{"compound": "Si8As12Sb26Te54 glass (at.%)", "method": "ML-DFT-HSE06", "remark": "a learned potential made the glass", "predicted Eg (without band tails) [eV]": 1.4}
{"compound": "amorphous Si79Ta13Al8 oxide", "method": "ML-DFT-r2SCAN", "remark": "a learned potential made the glass", "predicted bandgap with tail states [eV]": 4.0}
{"compound": "Ge41Si19As11Se29 glass (at.%)", "method": "ML-DFT-HSE06", "remark": "a learned potential made the glass", "predicted Eg (without band tails) [eV]": 1.7}
{"compound": "Ge20Sb21Se59 glass (at.%)", "method": "ML-DFT-HSE06", "remark": "a learned potential made the glass", "predicted Eg (without band tails) [eV]": 2.0}
{"compound": "Ge44Si14Te25Se17 glass (at.%)", "method": "ML-DFT-HSE06", "remark": "a learned potential made the glass", "predicted Eg (without band tails) [eV]": 1.5}
{"compound": "(Sc2O3)0.246(Y2O3)0.23(SiO2)0.413(Al2O3)0.111 glass", "method": "ML-DFT-r2SCAN", "remark": "a learned potential made the glass", "predicted bandgap with tail states [eV]": 4.4}
{"compound": "As41Te48Se11 glass (at.%)", "method": "ML-r2SCAN+D3", "remark": "a learned potential made the glass", "predicted Eg (without band tails) [eV]": 1.1}
{"compound": "amorphous Ge6Si3As88Se3", "method": "ML-r2SCAN+D3", "remark": "a learned potential made the glass", "predicted Eg (without band tails) [eV]": 1.4}